Estimated by a model fitted to DFT

A single La atom replacing B directly beside a single Cl atom replacing N in hexagonal BN was studied in surrogate HSE06 (remark: shallow levels aren't counted), where its (+2/+1) level measured from the valence band maximum equals 2.6 eV.
The complex formed by a P-on-O substitution and a vanadium interstitial defect in low quartz (silica) was studied in estimated HSE06, where its binding energy (isolated defects minus complex) for (P_O-vanadium_i) (q = -1) formed from P_O (q = -1) + vanadium_i (q = 0) equals 1.06 eV.
Cu_N bound to a nearest-neighbour N vacancy in ZrN (space group Fm-3m) (rock-salt) was studied in ML-predicted r2SCAN, where its kinetic barrier to long-range diffusion equals 3.56 eV.
Be at a site normally held by Al and substitutional Be on the Al site on neighbouring sites in α-Al2O3 was studied in surrogate HSE06 (remark: shallow levels aren't counted), where its thermodynamic charge transition level (0/-1) from the valence band equals 1.63 eV.
Within estimated HSE06, one B atom in place of a host Hf atom immediately neighbouring the O monovacancy in monoclinic HfO2 (space group P21/c) is found to have a fixed-charge binding energy (q = +2) of 1.46 eV.
Within ML-HSE06, F substituting for O and Cl at a site normally held by O side by side in sinoite (Si2N2O) is found to have a complex binding energy for total charge +2 of -0.37 eV.
Within estimated HSE06, the nearest-neighbour pair of interstitial Li and Lu at a site normally held by Ga in cubic GaAs is found to have a binding energy when E_F lies at the conduction band's bottom of 0.09 eV.
The Na_Ca-Sr_Ca pair in fluorite CaF2 was studied in surrogate HSE06, where its binding energy (positive if they attract) (Na_Ca(0) + Sr_Ca(0) → Na_Ca–Sr_Ca(0)) equals 0.33 eV.
Within estimated r2SCAN, I in interstitial configuration with charge +1 in InGaZnO4 (space group P2/m) (ordered crystalline) is found to have a migration energy of 0.71 eV.
Within ML-HSE06, Cl on S's site next to Mg on Mo's site in 2H-MoS2 is found to have a fixed-charge binding energy for Cl_S(0) + Mg_Mo(-3) → Cl_S–Mg_Mo(-3) of 1.25 eV.
A complex of Mo in place of one Ga atom and substitutional Si on the Ga sublattice in wurtzite GaN was studied in ML-estimated HSE06, where its fixed-charge binding energy (q = +3) equals -0.86 eV.
The C_N-Cr_i pair in w-AlN was studied in ML-HSE06 (remark: shallow levels aren't counted), where its E_C − ε(+1/0) equals 2.62 eV.
Within ML-HSE06, one Ge atom in place of a host Si atom immediately neighbouring an extra Na atom between lattice sites in 4H-SiC (space group P63mc) is found to have a charge-neutral pair binding energy of 0.09 eV.
Within estimated r2SCAN, interstitially diffusing Zr with charge +2 in orthorhombic YF3 is found to have a diffusion barrier of 1.6 eV.
The nearest-neighbour configuration of substitutional Ti on the Y site and a single Sn atom replacing Y in bixbyite Y2O3 was studied in estimated HSE06, where its binding energy (positive if they attract) (Sn_Y(+1) + Ti_Y(+2) → Sn_Y–Ti_Y(+3)) equals -0.1 eV.
Substitutional Y on the Zr site and Fe substituting for Zr side by side in HfZrO4 (space group Pc) (an ordered alloy) was studied in surrogate HSE06, where its defect-pair binding energy for Fe_Zr(+1) + Y_Zr(0) → Fe_Zr–Y_Zr(+1) equals 0.36 eV.
The Lu_Ga substitutional defect and an empty Sb lattice site side by side in zinc-blende GaSb was studied in ML-predicted HSE06, where its binding energy (positive if they attract) (Lu_Ga(0) + v_Sb(+1) → Lu_Ga–v_Sb(+1)) equals 0.61 eV.
The first-neighbour pair formed by substitutional P on the O site and the P_Zr substitutional defect in monoclinic ZrO2 (space group P21/c) was studied in ML-estimated HSE06 (remark: shallow levels aren't counted), where its location of ε(0/-2) above the valence band edge equals 4.53 eV.
The nearest-neighbour configuration of Al at a site normally held by Ge and the Co interstitial in rutile GeO2 was studied in estimated HSE06, where its binding energy (positive if they attract) (Fermi level at mid-gap) equals 1.1 eV.
The Br_O-Ca_Sn pair in tetragonal rutile SnO2 was studied in estimated HSE06, where its binding energy (attraction positive) for Br_O(+1) + Ca_Sn(-2) → Br_O–Ca_Sn(-1) equals 1.38 eV.
Within surrogate HSE06, Se on S moving with a neighbouring V_S with charge -2 in ZnS (space group F-43m) (zinc-blende) is found to have a migration barrier of 3 eV.
Within surrogate HSE06, Zn occupying one In site with the F interstitial as its nearest neighbour in ZB InP is found to have a E_B (neutral) of 1.03 eV.
Within surrogate HSE06, the Cu_i-O_i complex in bulk 2H-WSe2 (remark: shallow levels aren't counted) is found to have a ε(+1/-1) above the valence band maximum of 0.82 eV.
Within ML-r2SCAN, Ta(i) [+4] in zinc-blende ZnTe is found to have a migration barrier of 1.67 eV.